Estimated by a model fitted to DFT

monoclinic NbTe2(20-1)/cubic NaF(100) was studied in ML-predicted r²SCAN+rVV10 (remark: this method failed a lab check: work of separation), where its work of separation W_sep equals 0.26 J m-2.
Within ML-predicted r²SCAN+rVV10, hexagonal Hf5Al3N(0001)/face-centered cubic Rh(100) is found to have a work of separation W_sep of 5.53 J m-2.
hexagonal Ti(0001)/hexagonal CdSe(0001)A was studied in ML-predicted r²SCAN+rVV10 (remark: this method failed a lab check: work of separation), where its work of separation W_sep equals 2.33 J m-2.
Within ML-predicted r²SCAN+rVV10, cubic BaSnO3(110)/cubic TiPtGe(100) is found to have a work of separation W_sep of 2.53 J m-2.